Calculated results with some random noise added

At the approximate HSE06 level, Pd(i)^+2 in ZrO2 [P21/c] (monoclinic) shows a migration energy (within the (1 0 0) plane) of 3.1 eV.
At the approximate HSE06 level, F on O's site next to In on Hf's site in monoclinic HfO2 shows a stabilization energy of the pair in F_O(+1) + In_Hf(-1) → F_O–In_Hf(0) of 0.32 eV.
At the approximate HSE06 level, a complex of substitutional B on the Si sublattice and a C atom at an interstitial site in 4H-SiC shows a binding energy with the Fermi level at the conduction band's bottom of 1.31 eV.
According to approximate r2SCAN, migration of interstitial Sb in SiGe [F-43m] (ordered zinc-blende, charge -1) has a migration barrier (within the (1 -1 -1) plane) of 0.87 eV.
At the approximate HSE06 level, a complex of substitutional N on the O site and Si occupying one Sc site at nearest-neighbour separation in bixbyite Sc2O3 shows a binding energy (positive if they attract) (N_O(+2) + Si_Sc(+1) → N_O–Si_Sc(+3)) of 1.01 eV.
At the approximate HSE06 level, Zn on the Al site next to the Al vacancy in alpha-Al2O3 [R-3c] (remark: Zn_Al–v_Al(+1) can rearrange into a lower defect; Zn_Al–v_Al(0) can rearrange into a lower defect; Zn_Al–v_Al can rearrange into a lower defect) shows a location of ε(+1/0) above the valence band edge of 0.77 eV.
According to approximate HSE06, Mg substituting for Al adjacent to Zn occupying one Al site in wurtzite AlN has a complex binding energy with E_F at the conduction band's bottom of -0.65 eV.
At the approximate HSE06 level, Y on Ca's site next to Y on Ca's site in fluorite CaF2 (remark: the host may rearrange around Y_Ca–Y_Ca(-1); the host may rearrange around Y_Ca(-1)) shows a binding energy (positive if they attract) (Y_Ca(-1) + Y_Ca(0) → Y_Ca–Y_Ca(-1)) of 0.61 eV.
At the approximate r2SCAN level, Mg migration by the vacancy mechanism in GaN [P63mc] (wurtzite, on Ga's site, paired with a vacancy of Ga, charge -4) (remark: The guest and the vacancy have formal charges of one sign, so they may repel, and be kept together only by the definition) shows a migration barrier (within the (0 0 1) plane) of 2.34 eV.
At the approximate HSE06 level, interstitially diffusing Fe, q = +1 in zinc-blende GaAs (unpaired electrons: 3) (remark: The search reached its limit of time before it had tried every likely hop, so a lower path is likelier than usual) shows an energy barrier for diffusion (excluding formation) (in all three dimensions) of 0.55 eV.
At the approximate HSE06 level, Cl on the O sublattice and the Zn_Ga substitutional defect side by side in β-Ga2O3 shows a thermodynamic +1/0 level above the valence band of 1.09 eV.
At the approximate HSE06 level, Al in place of one Y atom next to the Y vacancy in bixbyite Y2O3 shows a binding energy (positive if they attract) (Al_Y(0) + v_Y(-3) → Al_Y–v_Y(-3)) of 0.56 eV.
At the approximate HSE06 level, the Sc_Hf substitutional defect paired with Ti substituting for Hf at nearest-neighbour distance in HfZrO4 [Pc] (an ordered alloy) (remark: the host may rearrange around Sc_Hf–Ti_Hf(+1); the host may rearrange around Sc_Hf–Ti_Hf(+2)) shows a transition level above valence band (+2/+1) of 0.31 eV.
According to approximate HSE06, substitutional lanthanum on the hafnium sublattice next to lanthanum replacing a hafnium atom in zircon-type HfSiO4 has a binding energy of the 0 complex of -0.26 eV.
At the approximate HSE06 level, C replacing a N atom next to substitutional Si on the N sublattice in β-Si3N4 (remark: the host may rearrange around C_N–Si_N(+4); C_N–Si_N(+4) may not be converged) shows a binding energy of the complex formed via C_N(+1) + Si_N(+2) + h⁺ → C_N–Si_N(+4) of 0.34 eV.
According to approximate HSE06, Ge on Si's site next to interstitial O in alpha-quartz SiO2 has a ε(+2/+1) above the valence band maximum of 0.29 eV.
According to approximate HSE06, a complex of substitutional Si on the Ga sublattice and Si at a Ga site in In0.5Ga0.5As, with In and Ga in alternate (001) planes (the real alloy is mostly random) (remark: Si_Ga–Si_Ga(+2) can rearrange into a lower defect) has a charge-conserving binding energy for Si_Ga(+1) + Si_Ga(+1) → Si_Ga–Si_Ga(+2) of -0.51 eV.
According to approximate r2SCAN, B on interstitial sites in charge state +3 in YOF [R-3m] (rhombohedral) (remark: In r2SCAN a form with the displaced host atom further from the guest, or the host further rearranged, lies up to 0.2 eV below the lowest compact form; In r2SCAN the search met a form with two or more host atoms on other elements' sites, 1.2 eV under the path's top) has a migration barrier (within the (0 0 1) plane) of 0.56 eV.